| formula | symmetry | case | method | remark | result |
|---|---|---|---|---|---|
| non-crystalline strontium silicon aluminum tantalum oxide (Si/(Sr+Si+Al+Ta) = 0.28, Al/(Sr+Si+Al+Ta) = 0.18, Ta/(Sr+Si+Al+Ta) = 0.12) | - | - | ML-HSE | a learned potential made the glass | predicted band gap Eg including band-tail states 5.3 eV |
| non-crystalline S-Se-In (20 at.% Se and 16 at.% In, balance S) | - | - | ML-r²SCAN+rVV10 | a learned potential made the glass | ΔE_form -0.1 eV per atom |
| amorphous Hf56In44 oxide | - | - | ML-r²SCAN+rVV10 | a learned potential made the glass | Young's modulus 127 GPa |
| Ca2CuZn2P3 | P63/mmc, #194 | substitutional Mg on the Cu site, at the chemical potential limit most favorable to the defect | ML-r²SCAN with HSE06 band edges | further charges may be stable | formation energy with the Fermi level at midgap 1.6 eV |